Predictions of a model fitted to DFT for known or invented materials

Compound	Space group	Case	Functional	Result
MgTi4ZnSn2O12	P-1	at 300 K	ML-r2SCAN	isotopically pure lattice thermal conductivity 2.9 W/(m K)
rhombohedral GaCdSbS	R3m, rhombohedral	-	ML-r²SCAN+rVV10	mean lattice thermal conductivity with one isotope of each element at 300 K by the Boltzmann equation in r2SCAN 13 W/(m K)
Sr5Sb2O2	P4/mmm	at 300 K	ML-r²SCAN+rVV10	isotopically pure lattice thermal conductivity 2.6 W/(m K)
orthorhombic CaS2H2	Pnnm, orthorhombic	-	ML-r²SCAN+rVV10	mean lattice thermal conductivity with one isotope of each element at 300 K by the Boltzmann equation in r2SCAN 2.6 W/(m K)